Surrogate-model predictions

estimated HSE06 hybrid DFT predicts that the Cd_Sn–Li_i pair in romarchite (tin monoxide) has a binding energy of the complex for Cd_Sn× + Li_i• -> (Cd_Sn–Li_i)• (energy released on pairing) of 0.18 eV.